Machine-learning estimates, not calculations

ML-predicted r2SCAN+rVV10 run on hexagonal Pt₂B (0001) on rhombohedral Ti₈C₅ (01-15) finished: work of separation = 4.31 J/m²